crystal; space group; functional; rigidity modulus [GPa]
ScAl2InNi2S8; Imm2, no. 44; ML-r2SCAN+rVV10; 38.9
Ca2BiSbS6; R-3, no. 148; ML-r²SCAN; 24.9